formula; method; remark; estimated Tauc-plot optical bandgap [eV]
amorphous Al17Ge19Se39Te25; ML-r2SCAN with HSE06's shift; "a learned potential made the glass; this method failed a lab check"; 1.08
amorphous As16Ge48Sb28Si8; ML-r2SCAN with HSE06's shift; "a learned potential made the glass; this method failed a lab check"; 0.34
amorphous Se61Si25Zn14; ML-r2SCAN with HSE06's shift; "a learned potential made the glass; this method failed a lab check"; 2.28
amorphous Hf33Zn29Zr19Al19 oxide; ML-r2SCAN with HSE06's shift; "a learned potential made the glass; this method failed a lab check"; 5.05